These calculated values have been blurred a little, so none is exact

α-quartz SiO2 [P3221], As replacing a Si atom paired with a F atom at an interstitial site; approximate HSE06 (remark: the host may rearrange around As_Si–F_i(-2)); 0/-2 thermodynamic level (from VBM) 5.74 eV
wurtzite AlN [P63mc], nearest-neighbour pair of Si substituting for Al and a single Ge atom replacing Al; approximate HSE06; E(+2/0) − E_VBM 4.56 eV
4H-SiC, Al at a Si site paired with a Sc atom occupying a Si site; approximate HSE06; transition level above valence band (-1/-2) 1.4 eV
HfSiO4 [I41/amd], single Y atom replacing Hf as a nearest neighbour of F at a site normally held by O; approximate HSE06; transition level for +1/0 relative to the VBM -0.01 eV
α-Al2O3, nearest-neighbour configuration of substitutional Hf on the Al site and a single Al vacancy; approximate HSE06; transition level above valence band (+2/+1) 0.08 eV
monoclinic HfO2 [P21/c], In on Hf's site next to S on O's site; approximate HSE06 (remark: a level of In_Hf–S_O may be missing); transition level above valence band (+1/-1) 1.6 eV
diamond cubic Si, Ge on Si's site next to interstitial Ni; approximate HSE06 (remark: Ge_Si–Ni_i(+1) is lower with its parts further apart; Ge_Si–Ni_i(0) is lower with its parts further apart); +1/0 charge-state transition energy above the VBM 0.01 eV
HfZrO4 [Pc], Ga_Hf-Mg_Hf pair, an ordered alloy; approximate HSE06 (remark: the host may rearrange around Ga_Hf–Mg_Hf(+2); the host may rearrange around Ga_Hf–Mg_Hf(+1)); ε(+2/+1) − E_V 0.71 eV